rhombohedral MgAuF₆ (R3̄, No. 148), (0001) slab, from the bulk band edges | ML-DFT (r2SCAN) | ionization potential: 9.4 eV
cubic CoS (cobalt monosulfide) (F4̄3m, No. 216) | ML-GW (G₀W₀@HSE06) | predicted band gap: 2.1 eV
MoTh2O7 (Pmn21) | ML-DFT (r2SCAN) | electronic permittivity: 4.6
amorphous Ta–Ni (87 at.% Ta and 13 at.% Ni) | ML-DFT (r2SCAN) (remark: a learned potential made the glass) | formation energy: 0.1 eV/atom
tetragonal MgZnTe₂H₁₆N₈ (P4₂/m, No. 84) | ML-r2SCAN+rVV10 | mean electron mass: 0.7 electron masses
amorphous Hf47Al25Ir14Si14 oxide | ML-r2SCAN+rVV10 (remark: a learned potential made the glass) | formation energy: -3.2 eV/atom
rhombohedral CsIrTe₂ (R3̄m, No. 166), (0001) slab | ML-DFT (r2SCAN) | surface energy: 0.4 J/m²
amorphous Hf-Si-O-N (cation ratio Hf:Si = 89:11, N/(N+O) = 0.16) | ML-DFT (r2SCAN) (remark: a learned potential made the glass) | static dielectric constant: 19
Cu₂HgGeS₄ (001)/SrMoO₄ (001) stack | ML-r2SCAN+rVV10 with HSE06 band edges | valence offset (film less substrate): 3.2 eV
single-layer Bi₂Te₃ on a Zn (0001) electrode | ML-r2SCAN+rVV10 | unrelaxed work of separation: 0.5 J/m²
C15H13NpO3 (I-4) | ML-hybrid DFT (HSE06) | predicted band gap: 3.4 eV
amorphous BaZrTaOx (Ba:Zr:Ta = 42:37:21) | ML-r2SCAN+rVV10 (remark: a learned potential made the glass) | density: 5.9 g/cm³
TiSn9O20 (C2/m), (001) surface | ML-r2SCAN+rVV10 | ionization potential: 7.5 eV
monoclinic LiAsTeO₆ (C2/c, No. 15) | ML-DFT (r2SCAN) (remark: without LO-TO splitting) | top optical phonon: 757 cm⁻¹
monoclinic MgIn₅Te₈ (C2, No. 5) | ML-r2SCAN+rVV10 | energy of formation: -0.4 eV per atom
cubic Sn₁₁Os₄ (Fm3̄m, No. 225), tin diffusion via vacancies, path: the easiest | ML-r2SCAN on a learned potential's paths | migration barrier: 1.0 eV
hexagonal NdMg₃₅B₇₂ (P6/mmm, No. 191), (202̄1) slab | ML-DFT (r2SCAN) | work function: 3.8 eV
rhombohedral YPt₄Zn₃ (R3̄m, No. 166) | ML-DFT (r2SCAN) | plasma frequency: 5.3 eV
La7ThTl2RuCl18 (P1) | ML-DFT (r2SCAN) | electronic permittivity by r2SCAN: 4.8
Al2Ga2Te3S2 (C2/m) | ML-DFT (r2SCAN) | bulk modulus: 17 GPa
monolayer WSSe (Se side down) on Al(110) | ML-r2SCAN+rVV10 with HSE06 band edges (remark: this method failed a lab check) | electron barrier: 0.7 eV
CaAlON (Pmc21), C on N's site | ML-hybrid DFT (HSE06) (remark: further charges may be stable) | transition level above valence band (+1/0): 0.9 eV
NaSbO₃/KTaO₃ heterojunction on a (001) AgNbO₃ substrate | an ML model of a dielectric-dependent hybrid with spin–orbit coupling (remark: this method failed a lab check) | electron barrier from the first layer into the second: 1.1 eV
hexagonal Ru (ruthenium metal) (P6₃/mmc, No. 194), single antimony impurity atom | ML-DFT (r2SCAN) | heat of solution from its element: 1.0 eV
orthorhombic LuScO₃ (lutetium scandate) (Pnma, No. 62), (011) slab | ML-DFT (r2SCAN) | ionization potential: 5.6 eV
largely disordered La₃Au deposited on Al₂O₃, interfacial oxygen 7 nm⁻² | ML-DFT (r2SCAN) (remark: a learned potential made the glass) | unrelaxed work of separation: 3.2 J/m²
amorphous Ge29Co13As18Se40 | ML-r2SCAN with HSE06's shift (remark: a learned potential made the glass; this method failed a lab check) | predicted Tauc gap: 1.2 eV
orthorhombic Cd₂Si (Pnma, No. 62), pair of Cd_Si and Si_Cd antisite defects, charge: 0 | ML-DFT (r2SCAN) | energy to exchange two nearby atoms: 0.7 eV
hexagonal Zr₅Sn₃B (P6₃/mcm, No. 193), (0001) slab | ML-DFT (r2SCAN) | work function: 3.4 eV
TaNb4C5 (R-3m) | ML-DFT (r2SCAN) | plasma frequency: 6.6 eV
amorphous Ge–S (24 at.% Ge and 76 at.% S) | ML-r2SCAN+rVV10 (remark: a learned potential made the glass) | density: 2.5 g/cm³
orthorhombic RaInAlO₄ (Cmcm, No. 63), at T = 300 K | ML-DFT (r2SCAN) | isotopically pure lattice thermal conductivity: 5 W/(m K)